PbC2O4 in C2/c by ML-r2SCAN+rVV10 → zero point energy 105 meV/atom
nickel selenide (NiSe) in P4/nmm by ML-r2SCAN+rVV10 → zero point energy 31.9 meV/atom
IrSbS in Pca2₁ by ML-r2SCAN+rVV10 → zero point energy 39.9 meV/atom
BiPb₃Te₄ in Pm3̄m by ML-DFT-r2SCAN → zero point energy 12.4 meV/atom
YRh3Si2 in P6/mmm by ML-DFT-r2SCAN → zero point energy 38.5 meV/atom
GaSbSe4 in C2/m by ML-r2SCAN+rVV10 → zero point energy 25.3 meV/atom
Cd2(AsO4)(OH) in Pnnm by ML-DFT-r2SCAN → zero point energy 93 meV/atom
IrTmTe in F4̄3m by ML-DFT-r2SCAN → zero point energy 22.2 meV/atom
LiK₂BF₆ in Fm3̄m by ML-DFT-r2SCAN → zero point energy 62.4 meV/atom
RhMn₂O₆ in P4₂/mnm by ML-r2SCAN+U → zero point energy 78 meV/atom
Na2AlRuO4 in P1 by ML-DFT-r2SCAN → zero point energy 68.4 meV/atom
CoBaO₂ in P3₁21 by ML-r2SCAN+U → zero point energy 46.2 meV/atom
Th₂NaRb₃O₆ in C2/c by ML-DFT-r2SCAN → zero point energy 40.1 meV/atom
CoGa₃Se₂S₄ in P2₁ by ML-r2SCAN+U → zero point energy 38.7 meV/atom
C₄Cu₂N in Fd3̄m by ML-DFT-r2SCAN → zero point energy 104 meV/atom
MgSbF₅ in P2₁/c by ML-DFT-r2SCAN → zero point energy 49.7 meV/atom
Mg3H5F in P2/m by ML-DFT-r2SCAN → zero point energy 125 meV/atom
Ag₃Ni₁₅ZnZr in P4/mmm by ML-DFT-r2SCAN → zero point energy 33.9 meV/atom
SbOCl₃ in P2₁2₁2₁ by ML-DFT-r2SCAN → zero point energy 41.8 meV/atom
MnLi₂Br₆ in P1̄ by ML-r2SCAN+U → zero point energy 26.5 meV/atom
Pt₄Hf₄Se₅N₄O₅ in P2₁ by ML-DFT-r2SCAN → zero point energy 56.1 meV/atom
GaGe4 in Ccce by ML-DFT-r2SCAN → zero point energy 28.4 meV/atom
Ni₁₂TbB₆ in R3̄m by ML-DFT-r2SCAN → zero point energy 57.1 meV/atom
CoMnO3(OH) in Pmn21 by ML-DFT-r2SCAN → zero point energy 113 meV/atom